Machine-learning estimates (not first-principles results):

Calculations on substitutional F on the O site in HfO₈Sn₃ in #71 with an ML model of the study of a defect (r²SCAN, against HSE06's band edges) (remark: further charges may be stable) yield a mid-gap defect formation energy in the most favourable chemical-potential limit of -0.84 eV.